ML estimates for known or invented materials

Crystal, Space group, Theory, C12 [GPa]
MnTe₂Ag₄Sb₂F₁₂, No. 43, ML-r2SCAN+U, 27
AgRuF4, C2/c, ML-r2SCAN, 35